Surrogate-model predictions

crystal  system  functional  complex binding energy for B$_\text{Hf}$[-] + C$_\text{O}$[2-] ⇌ (B$_\text{Hf}$-C$_\text{O}$)[3-] (positive if bound) [eV]
monoclinic HfO$_2$  C$_\text{O}$–B$_\text{Hf}$ complex  ML-HSE06  0.61